# Approximate values from a learned model for real and hypothetical materials (not first-principles results)

Within ML-r²SCANh, LaSc15Ta16O64 (C2) is found to have a clamped-ion dielectric permittivity ε(∞) of 4.44.
Within ML-DFT-HSE06, CuAl5O9 (P-3) is found to have a clamped-ion dielectric permittivity ε(∞) of 4.20.